Please note that all values here are machine-learned estimates of the indicated method's results, not actual calculations or measurements. Some random noise has been added.

The surrogate r2SCAN+rVV10 data give the relaxed work of separation (impurity left on the energetically preferred surface) for a layer of Mo (110) on a substrate of V-terminated A15-type V3Si (001) with a sheet density of 1.1e15 Cl atoms per cm² sandwiched between them (remark: this method has passed no lab check, and failed one on pairs that react) as 1.8 J m⁻².
System: the Cd (0001)/B-terminated CuAl2-type Mo2B (001) junction incorporating S at a dose of 1.1e15 cm^-2 (remark: this method has passed no lab check, and failed one on pairs that react); functional: surrogate r2SCAN+rVV10; relaxed separation work (lower of the values for leaving the impurity on the film or on the substrate): 0.82 J m⁻².
For a system consisting of Ir (111) on ilmenite-type ZnTiO3 (0001) with 11.3 atoms/nm² of C trapped beneath the film (remark: this method failed a lab check: a work of adhesion's change between two substrates), the surrogate r2SCAN+rVV10 relaxed interfacial work of separation is 1.1 J m⁻².
For an overlayer of Cu (111) on Ru-terminated caesium chloride-type RuSi (111) with an amount of H equivalent to 0.11 ML at the buried interface (remark: this method has passed no lab check, and failed one on pairs that react), the work of separation (relaxed separated slabs minus the joined interface, per unit area, with the impurity on its preferred side) expected from surrogate r2SCAN+rVV10 is 2.79 J m⁻².
Using surrogate r2SCAN, we find that the impurity-modified work of separation for a layer of Cr (110) on a substrate of rock salt-type TaC (110) with 3/4 ML of O sandwiched between them (remark: not checked against measurements) is 1.6 J m⁻².
Surrogate r2SCAN | the In (101)/sinoite-type Si2N2O (010) boundary decorated with 4.7 Al atoms per square nanometre (remark: not checked against measurements) | impurity-modified work of separation | about 0.7 J m⁻²
Our surrogate r2SCAN estimate of the relaxed work of separation (impurity left on the energetically preferred surface) for a layer of Ru (0001) on a substrate of TiO2 (110) (rutile type) with a sheet density of 1.3e15 F atoms per cm² sandwiched between them (remark: not checked against measurements) is 0.09 J m⁻².
In the surrogate r2SCAN description of Cu (111) on rock salt-type ZrN (110) with 6.8 atoms/nm² of S between them (remark: not checked against measurements), the work of separation is 1.3 J m⁻².
If surrogate r2SCAN is used for Sb (0001) deposited over 9.2 atoms of S per square nanometre on Al2O3 (100) (β-gallia type) (remark: not checked against measurements), the resulting interfacial work of separation is 0.05 J m⁻².
The short answer is that the surrogate r2SCAN relaxed work of separation (impurity left on the energetically preferred surface) for an interface holding Al at 3/4 monolayer coverage between Ir (111) and Al-terminated 312 MAX-type Ti3AlC2 (0001) (remark: not checked against measurements) is about 2.4 J m⁻².
For the impurity-modified work of separation of the Au (001)/rock salt-type NaF (001) interface after the addition of Cl at a coverage of 0.85 ML (remark: this method failed a lab check: a work of adhesion's change between two substrates), surrogate r2SCAN+rVV10 yields about 0.3 J m⁻².
The surrogate r2SCAN+rVV10 number for the relaxed film-substrate work of separation of the Ru (0001)-on-molybdite-type MoO3 (100) interface carrying 1.4e15 Cl atoms per square centimetre (remark: this method failed a lab check: a work of adhesion's change between two substrates) is 0.5 J m⁻².
For ζ-Fe2N-type W2C (101) covered first with Cl at 1.10 monolayer coverage and then with Au (001) (remark: this method has passed no lab check, and failed one on pairs that react), we find the surrogate r2SCAN+rVV10 film-substrate work of separation (including relaxation, with the impurity remaining on the surface where it is more stable) to be about 1.2 J m⁻².
For an interface holding 3.6 atoms/nm² of Cl between Bi (0001) and MoN-terminated δ-MoN-type MoN (11-20) (remark: not checked against measurements), the film-substrate work of separation (including relaxation, with the impurity remaining on the surface where it is more stable) at the surrogate r2SCAN level of theory is 0.02 J m⁻².
